Rough figures, taken from calculations and perturbed at random.

In approximate r2SCAN+rVV10 with HSE06 band edges, the VBO (ZnO − WS2) associated with P63mc ZnO(0001)A on P63/mmc WS2(0001) is -0.14 eV.
Property: E_b (Fermi level at the host's own trapped hole's level, isolated defects minus complex); system: N on O's site next to Ta on Zr's site in monoclinic ZrO2 (P21/c) (remark: N_O–Ta_Zr(+8) may not be converged); approximate HSE06 value: about -0.76 eV.
At the approximate HSE06 level, the ΔE (substituting for Ga in bulk GaN, relative to the main interface site) for magnesium sitting on aluminum or gallium sites where the AlN layer meets the underlying GaN(0001) (2.85×10¹⁴ cm⁻²) is 0.03 eV.
The approximate r²SCAN functional places the relative energy of the most stable configuration found at 4.7 Å separation (q = +2, closest pair set to zero) for F on O's site next to Sc on Mg's site in MgO (Fm-3m) at -0.39 eV.
The upper-bound migration barrier for 3D percolation obtained with approximate r²SCAN for N migration by the interstitial mechanism in MoS2 (P63/mmc, bulk 2H, charge -1) is about 3.48 eV.
Q: What is the approximate r2SCAN+rVV10 with HSE06 band edges CBO (HfSSe − WTeS) for HfSSe on WTeS? A: 0.25 eV.
For reference, the approximate r²SCAN upper-bound migration barrier for 3D percolation for v(La)-mediated Al(La) diffusion in lanthanum(III) oxide (La2O3) (P-3m1, hexagonal, q=-3) (remark: The lowest form's or the saddle's largest moves, in the smaller cell and then in HSE06, add up to over 0.8 Å, so HSE06's value is less sure) is 2.12 eV.
At the approximate HSE06 level, the VBO (Al0.5Ga0.5As − GaAs) for the Al0.5Ga0.5As/GaAs(001) heterojunction is about -0.16 eV.
